Surrogate-model predictions

surrogate r²SCAN+rVV10 run on interface between Pd(111) and TaB(101) (remark: this method has passed no lab check, and failed one on pairs that react) finished: work of separation = 4.6 J/m²
surrogate r²SCAN+rVV10 run on I41md TaAs(001) on Pm-3m SrTiO3(100) (remark: this method failed a lab check: work of separation) finished: work of separation = 2.1 J/m²
surrogate r²SCAN+rVV10 run on C2/c Cu6Sn5(110) on Fm-3m Xe(100) (remark: this method failed a lab check: work of separation) finished: work of separation = 0.2 J/m²
surrogate r²SCAN+rVV10 run on Cmcm Hf3AlN(010) on Fd-3m LaNi2(110) finished: work of separation = 3.7 J/m²
surrogate r²SCAN+rVV10 run on Al(111)/ZrC(100) interface finished: work of separation = 2.2 J/m²
surrogate r²SCAN+rVV10 run on TaN(10-10) (P-6m2)/BiInO3(100) interface (remark: this method failed a lab check: work of separation) finished: work of separation = 1.5 J/m²
surrogate r²SCAN+rVV10 run on Pm-3m YZn(110) on F-43m HfPdSn(110) (remark: this method failed a lab check: work of separation) finished: work of separation = 2.8 J/m²
surrogate r²SCAN+rVV10 run on SrCuAs(0001)/PbS(111) interface finished: work of separation = 2.1 J/m²
surrogate r²SCAN+rVV10 run on interface between Al(001) and WB(110) (remark: this method has passed no lab check, and failed one on pairs that react) finished: work of separation = 2.9 J/m²
surrogate r²SCAN+rVV10 run on HgIn(10-14)/RuB2(100) interface finished: work of separation = 1.8 J/m²
surrogate r²SCAN+rVV10 run on Hf(0001) on SiC(10−10) (4H structure) (remark: this method failed its lab check) finished: work of separation = 4.2 J/m²
surrogate r²SCAN+rVV10 run on ZnF2(101)/ZnWO4(110) interface finished: work of separation = 0.9 J/m²
surrogate r²SCAN+rVV10 run on P63/mmc Lu(10-11) on Pm-3m Ca3SnO(110) (remark: this method failed a lab check: work of separation) finished: work of separation = 1.1 J/m²
surrogate r²SCAN+rVV10 run on AlB2(0001)/rhombohedral LaAlO3(0001) interface (remark: this method failed a lab check: work of separation) finished: work of separation = 0.9 J/m²
surrogate r²SCAN+rVV10 run on P4/mbm Mo3B2(201) on C2/m TaSb2(20-1) finished: work of separation = 2.2 J/m²
surrogate r²SCAN+rVV10 run on Ag3Sn(001)/TaB(001) interface finished: work of separation = 2.6 J/m²
surrogate r²SCAN+rVV10 run on Ag2F(10-10)/BaZnF4(010) interface (remark: this method failed a lab check: work of separation) finished: work of separation = 0.6 J/m²
surrogate r²SCAN+rVV10 run on Ta2N(0001)/WSi2(110) interface finished: work of separation = 5.3 J/m²
surrogate r²SCAN+rVV10 run on TaRu(101)/YB12(110) interface finished: work of separation = 5.2 J/m²
surrogate r²SCAN+rVV10 run on Pt(111)/MgAu(110) interface finished: work of separation = 3.1 J/m²
surrogate r²SCAN+rVV10 run on Y(0001) on ZrN(110) (rock salt structure) (remark: this method has passed no lab check, and failed one on pairs that react) finished: work of separation = 3.5 J/m²
surrogate r²SCAN+rVV10 run on MnPt(110)/BaB2O4(11-20) interface (remark: this method failed a lab check: work of separation) finished: work of separation = 0.9 J/m²
surrogate r²SCAN+rVV10 run on Fd-3m LiGa(110) on Fm-3m Co(111) finished: work of separation = 2.9 J/m²
surrogate r²SCAN+rVV10 run on IrSi(010)/AlB2-type YSi2(10-11) interface finished: work of separation = 2.8 J/m²